Machine-learning estimates, not calculations

formula & method & remark & W$_{sep}$ [J/m2] \\
\hline
rosiaite-type PbSb$_{2}$O$_{6}$ (11$\bar{2}$0) grown on SiC (111)B (F$\bar{4}$3m) & ML-estimated r2SCAN+rVV10 & - & 3.39 \\
Fd-3m LiGa(100) on Fm-3m NaBr(100) & ML-estimated r2SCAN+rVV10 & this method failed a lab check: work of separation & 0.51 \\
orthorhombic Ag$_{3}$Sn (021) grown on orthorhombic BaAg$_{2}$ (112) & ML-estimated r2SCAN+rVV10 & - & 1.51 \\
face-centered cubic Pd (111) grown on rhombohedral InSe (0001) & ML-estimated r2SCAN+rVV10 & this method failed a lab check: work of separation & 1.07 \\
tetragonal WSi$_{2}$ (001) grown on cubic ErAuSn (110) & ML-estimated r2SCAN+rVV10 & this method failed a lab check: work of separation & 2.68 \\
monoclinic MoO$_{2}$ (10$\bar{1}$) grown on monoclinic AlNbO$_{4}$ (20$\bar{1}$) & ML-estimated r2SCAN+rVV10 & this method failed a lab check: work of separation & 0.84 \\
cubic TiRu (100) grown on cubic La (111) & ML-estimated r2SCAN+rVV10 & - & 3.89 \\
TaN (10$\bar{1}$0) (P$\bar{6}$m2) grown on trigonal Ni$_{2}$In$_{3}$ (01$\bar{1}$1) & ML-estimated r2SCAN+rVV10 & - & 1.26 \\
Ce (001) deposited on ruthenium diboride-structured RuB$_{2}$ (210) & ML-estimated r2SCAN+rVV10 & this method has passed no lab check, and failed one on pairs that react & 3.79 \\
body-centered cubic Ta (110) grown on cubic YN (100) & ML-estimated r2SCAN+rVV10 & this method failed a lab check: work of separation & 2.38 \\
orthorhombic Ni$_{2}$Si (100) grown on hexagonal Be (10$\bar{1}$0) & ML-estimated r2SCAN+rVV10 & - & 4.29 \\
Fm3̄m SrS(100)/Fm3̄m Tl₂PtCl₆(100) & ML-estimated r2SCAN+rVV10 & - & 0.32 \\
Zn (0001) deposited on Zr-terminated orthorhombic perovskite-structured SrZrO$_{3}$ (010) & ML-estimated r2SCAN+rVV10 & this method failed a lab check: a work of adhesion's change between two substrates & 0.81 \\
I4/m Nb5Te4(100) on P-3m1 CaZn2As2(0001) & ML-estimated r2SCAN+rVV10 & this method failed a lab check: work of separation & 0.29 \\
monoclinic Nb$_{2}$Se$_{3}$ (10$\bar{1}$) grown on β-Li$_{3}$Sb (100) & ML-estimated r2SCAN+rVV10 & this method failed a lab check: work of separation & 0.77 \\
PuBr3-type DyCl$_{3}$ (021) grown on monoclinic PbTi$_{3}$O$_{7}$ (001) & ML-estimated r2SCAN+rVV10 & - & 0.31 \\
cubic La$_{2}$Hf$_{2}$O$_{7}$ (110) grown on hexagonal LiO (11$\bar{2}$0) & ML-estimated r2SCAN+rVV10 & - & 1 \\
P4/mmm MnIr(110) on Pm-3n V3Sb(111) & ML-estimated r2SCAN+rVV10 & - & 4.48 \\
cubic LaSe (100) grown on cubic NaCl (100) & ML-estimated r2SCAN+rVV10 & this method failed a lab check: work of separation & 0.34 \\
cubic Cs$_{2}$SnCl$_{6}$ (111) grown on hexagonal CdSe (10$\bar{1}$0) & ML-estimated r2SCAN+rVV10 & - & 0.21 \\
hexagonal MoP (0001) grown on orthorhombic NiGe (011) & ML-estimated r2SCAN+rVV10 & - & 4.17 \\
A15 W (110) grown on full-Heusler Co$_{2}$FeAl (110) & ML-estimated r2SCAN+rVV10 & - & 4.65 \\
B1 TbTe (100) grown on tetragonal TaAs (001) & ML-estimated r2SCAN+rVV10 & - & 1.84 \\
4H SiC (0001)A grown on t-HfO$_{2}$ (101) & ML-estimated r2SCAN+rVV10 & - & 2.35 \\